Estimates only: a machine-learned model predicted what each named method would give, and no value below is a calculation or measurement. Some random noise has been added.

Next is In-site Mg neighboring vanadium at an interstitial site in bixbyite indium sesquioxide (Ia3̄), where estimated HSE puts the complex binding energy for neutral defects (positive if bound) at 3.36 eV.
The binding energy for neutral defects (positive = bound) obtained with estimated HSE for a vacancy of O next to Bi on Sc's site in cubic Sc2O3 (Ia-3) is 1.3 eV.
The binding energy of the complex (isolated defects minus complex) for neutral pair from neutral constituents for a platinum–bismuth defect pair (Ptᵢ–Bi_O) in zircon (O₄SiZr), according to estimated HSE, is 5.53 eV.
For reference, the estimated HSE association energy (positive means attraction) for neutral defects for a Mo–S defect pair (Mo(i)–S(O)) in alpha-Al2O3 (R-3c) is about 0.26 eV.
The estimated HSE functional places the binding energy (neutral defects, isolated defects minus complex) for Sb on N's site next to interstitial Co in BN (F-43m) at about 1.5 eV.
What does estimated HSE give for the complex binding energy (neutral pair from neutral constituents, energy cost of separating the pair) of Fe on B's site next to interstitial F in BN (F-43m)? about 1.3 eV.
Q: What is the estimated HSE binding energy E_b (neutral pair from neutral constituents, positive = bound) for the As vacancy paired with a Sr-on-Al substitution (VAs–SrAl) in zinc blende aluminum arsenide? A: 3.5 eV.
In the case of a complex of a vanadium interstitial defect and a Zn interstitial defect in AlAs, the complex binding energy (energy cost of separating the pair) for neutral defects from estimated HSE is 1.1 eV.
This section concerns a nearest-neighbor Hf_Ga–Al_i pair in alpha-gallium mononitride, whose complex binding energy (positive = bound) for neutral pair from neutral constituents in estimated HSE is 0.0 eV.
For the E_bind (neutral defects, energy cost of separating the pair) for a Co interstitial defect complexed with a Fe interstitial defect (Coᵢ–Feᵢ) in 2H-MoS₂ (P6₃/mmc), the estimated HSE value is about 0.9 eV.
Estimated HSE | the 1NN complex of Be on the Te sublattice with a single Co adatom in MoTe2 monolayer | binding energy (cost of moving the two defects far apart, all species neutral) | 1.3 eV
For Ga on In's site next to Si on P's site in zinc-blende InP (F-43m), we find the estimated HSE binding energy E<sub>b</sub> for neutral pair from neutral constituents (> 0 is attractive) to be 0.06 eV.
According to estimated HSE, the complex binding energy (sum of the two neutral formation energies minus that of the neutral pair) for a single Ag adatom captured by a vacant Se site in MoSe2 monolayer equals about 2.6 eV.
Turning to a complex of a nickel interstitial defect and silicon substituting for boron (Niᵢ–Si_{B}) in zinc-blende BN, the estimated HSE complex binding energy (energy released on pairing) for neutral defects amounts to 1.08 eV.
The neutral binding energy (referenced to the two isolated neutral defects, positive if pairing is favoured) obtained with estimated HSE for one vanadium atom adsorbed on the sheet with a single Mo adatom as its nearest neighbour in MoTe2 monolayer is 2.3 eV.
Result for an extra Mn atom on the monolayer immediately neighbouring an extra Co atom on the monolayer in WSe2 monolayer, estimated HSE level, binding energy (drop in energy from two distant neutral defects to one neutral pair): 2.7 eV.
Applied to the vacancy-Nb pair (V<sub>Zn</sub>–Nb<sub>i</sub>) in InGaZnO<sub>4</sub> (P2/m, #10, an ordered alloy), estimated HSE gives the association energy for neutral defects (> 0 is attractive) as about 8.80 eV.
